Output of a DFT surrogate:

compound  method  remark  rigid work of separation [J m⁻²]
film of largely disordered La3Cu on a-HfO2, with 4.5 O/nm² at the interface  ML-r2SCAN  a learned potential made the glass  3.8
CdAl on amorphous Al2O3  ML-r2SCAN  a learned potential made the glass  1.1